Formula & Theory & Remark & Result \\
\hline
Fm-3m ceria(110) on an I-42d zinc germanium arsenide (101) substrate & ML-r2SCAN+rVV10 with HSE06 band edges & - & valence band lineup (CeO2 measured from ZnGeAs2) -2.52 eV \\
Pm-3m cesium lead bromide (110) on a P-3m1 magnesium iodide (0001) substrate & ML-r2SCAN+rVV10 with HSE06 band edges & - & valence band lineup (CsPbBr3 measured from MgI2) 1.50 eV \\
P2/c LuTaO4(11-1) on Pmn21 AgCd2GaS4(100) & ML-r2SCAN+rVV10 with HSE06 band edges & - & valence band lineup (LuTaO4 measured from AgCd2GaS4) -1.97 eV \\
P-3m1 magnesium chloride (0001) on a Fm-3m sodium chloride (100) substrate & ML-r2SCAN+rVV10 with HSE06 band edges & - & valence band lineup (MgCl2 measured from NaCl) -1.39 eV \\
Fd-3m germanium(100) on a Cmcm BaPdS2(110) substrate & ML-r2SCAN+rVV10 with HSE06 band edges & - & valence band lineup (Ge measured from BaPdS2) 1.11 eV \\
P4/nmm lanthanum oxyfluoride (101) on an I4/mmm Ba4As2O(001) substrate & ML-r2SCAN+rVV10 with HSE06 band edges & - & valence band lineup (LaOF measured from Ba4As2O) -3.34 eV \\
P21/c bismuth oxide (010) on a Pm-3m strontium titanate (100) substrate, fit 2 & ML-r2SCAN+rVV10 with HSE06 band edges & - & valence band lineup (Bi2O3 measured from SrTiO3) 0.63 eV \\
F-43m ZnTe(111)A on P-3m1 HfSe2(0001) & ML-r2SCAN+rVV10 with HSE06 band edges & - & valence band lineup (ZnTe measured from HfSe2) 0.86 eV \\
Pnna tin tungstate (010) on a P63/mmc molybdenum disulfide (0001) substrate & ML-r2SCAN+rVV10 with HSE06 band edges & - & valence band lineup (SnWO4 measured from MoS2) 0.12 eV \\
Fm-3m xenon(110) on an Ia-3 yttrium oxide (110) substrate & ML-r2SCAN+rVV10 with HSE06 band edges & - & valence band lineup (Xe measured from Y2O3) -2.24 eV \\
F-43m AlP(110) on P42/mnm SnO2(101) & ML-r2SCAN+rVV10 with HSE06 band edges & - & valence band lineup (AlP measured from SnO2) 2.01 eV \\
R-3m copper aluminum oxide (01-12) on an I4/mmm Ca4As2O(001) substrate & ML-r2SCAN+rVV10 with HSE06 band edges & - & valence band lineup (CuAlO2 measured from Ca4As2O) -1.53 eV \\
Pn-3m silver oxide (110) on a Fm-3m magnesium oxide (100) substrate & ML-r2SCAN+rVV10 with HSE06 band edges & - & valence band lineup (Ag2O measured from MgO) 1.16 eV \\
P4/nmm WO3(001) on I-42d CuGaSe2(101), fit 2 & ML-r2SCAN+rVV10 with HSE06 band edges & - & valence band lineup (WO3 measured from CuGaSe2) -2.01 eV \\
P42/mmc platinum(II) sulfide (100) on a P42/nmc zirconia(100) substrate & ML-r2SCAN+rVV10 with HSE06 band edges & - & valence band lineup (PtS measured from ZrO2) 2.93 eV \\
P21 ditellurium pentoxide (100) on a Pnma antimony trisulfide (100) substrate & ML-r2SCAN+rVV10 with HSE06 band edges & - & valence band lineup (Te2O5 measured from Sb2S3) -2.33 eV \\
P41212 silica(001) on a Pm-3m barium stannate (110) substrate, fit 4 & ML-r2SCAN+rVV10 with HSE06 band edges & - & valence band lineup (SiO2 measured from BaSnO3) -1.32 eV \\
Ia-3 gadolinium oxide (110) on a Pmc21 AlInN2(010) [wurtzite (10-10)] substrate & ML-r2SCAN+rVV10 with HSE06 band edges & 4f levels left out & valence band lineup (Gd2O3 measured from AlInN2) -1.28 eV \\
Fm-3m lead telluride (111) on an I-42d magnesium germanium arsenide (001) substrate & ML-r2SCAN+rVV10 with HSE06 band edges & - & valence band lineup (PbTe measured from MgGeAs2) 0.07 eV \\
Fm-3m argon(100) on a R-3c gallium fluoride (01-12) substrate & ML-r2SCAN+rVV10 with HSE06 band edges & - & valence band lineup (Ar measured from GaF3) 2.10 eV \\
R-3m TlErS2(0001) on an I4mm PZT 50/50 (110) [perovskite (100)] substrate & ML-r2SCAN+rVV10 with HSE06 band edges & 4f levels left out & valence band lineup (TlErS2 measured from Pb2ZrTiO6) 1.69 eV \\
F-43m CdSe(111)A on Pmn21 Cu3PSe4(010) & ML-r2SCAN+rVV10 with HSE06 band edges & - & valence band lineup (CdSe measured from Cu3PSe4) -0.41 eV \\
F-43m aluminum phosphide (110) on a Cmc21 barium zinc fluoride (010) substrate & ML-r2SCAN+rVV10 with HSE06 band edges & - & valence band lineup (AlP measured from BaZnF4) 5.07 eV \\
P-1 magnesium pyrovanadate (001) on a P63/mmc copper aluminum oxide (11-20) substrate & ML-r2SCAN+rVV10 with HSE06 band edges & - & valence band lineup (Mg2V2O7 measured from CuAlO2) -2.70 eV \\